According to ML-r2SCAN meta-GGA, the (131) face of Pt$_{3}$P$_{8}$ (space group Cmmm) has a workfunction of 5.2 eV. At the ML-r2SCAN meta-GGA level, amorphous titanium aluminum oxynitride (Ti$_{0.72}$Al$_{0.28}$O$_{1.594}$N$_{0.177}$) (remark: a learned potential made the glass) shows an energy of formation of -2.7 eV per atom. At the ML-r²SCAN with HSE06 band edges level, a La$_\text{In}$ center in La$_{3}$InO$_{6}$ (space group Cmc2$_{1}$) (at the defect's most favorable μ limit) (remark: further charges may be stable) shows a ΔH$_{f}$ (E$_{F}$ = E$_{VBM}$ + E$_{g}$/2) of 0.5 eV. At the ML-HSE06 hybrid DFT level, LiV$_{2}$Ga$_{2}$Fe$_{2}$O$_{10}$ (space group C2/m) shows an estimated energy gap of 1.7 eV. At the ML-r²SCAN+rVV10 with HSE06 band edges level, R-3m KPrS2(10-14) on R-3 CaSnO3(0001) (remark: 4f levels left out) shows a valence band offset (film relative to the substrate) of 2.1 eV. According to ML-r2SCAN meta-GGA, Ag2ScAlTe4 (space group I-4) has a bulk modulus B$_{0}$ of 43 GPa. At the ML-r2SCAN meta-GGA level, the (11$\bar{2}$0) face of Ti$_{4}$RuGe (space group P3m1) shows a surface energy γ of 1.9 J/m2. According to ML-r²SCAN+rVV10 with HSE06 band edges, Cmc21 WP2(010) on Cc Cu2GeS3(010), fit 2 (remark: this method failed a lab check) has an n-SBH of 0.5 eV.